Estimated by a model fitted to DFT

[ML-HSE06] wurtzite GaN in P63mc, Fe on Ga's site next to interstitial C (remark: shallow levels aren't counted): transition level above valence band (0/-1) = 2.57 eV